To the reader: each result here is what a machine-learned model estimates the named functional would give, not a calculation or measurement. Some random noise has been added.

Surrogate r2SCAN puts the dopant segregation energy (best interface site relative to the semiconductor interior, negative if the interface is preferred) for the tantalum interstitial at the buried interface of MoNi3-covered silicon (110) (remark: an idealized interface) at -3.2 eV.
The short answer is that the surrogate HSE06 E_bind (positive if bound) for neutral pair from neutral constituents for the complex formed by an oxygen-for-silicon substitution and a scandium interstitial defect (O(Si)–Sc(i)) in zinc blende SiGe (long-range-ordered alloy) is 2.5 eV.
Next is nitrogen on the Ge sublattice at the boundary between germanium (001) and a film of amorphous titanium dioxide (remark: an idealized interface; a learned potential made the glass), where surrogate r2SCAN puts the minimum segregation energy (interface minus semiconductor interior, at the most favourable site) at -0.9 eV.
For reference, the surrogate HSE06 binding energy (positive if they attract) (between neutral defects) for the vacancy–zirconium complex (V<sub>Si</sub>–Zr<sub>i</sub>) in zinc-blende SiGe (long-range-ordered alloy) is 3.0 eV.
In surrogate r2SCAN, the segregation energy associated with hafnium nitride on SiGe (110) with magnesium at a site normally held by Si at the interface (remark: an idealized interface) is about -1.1 eV.
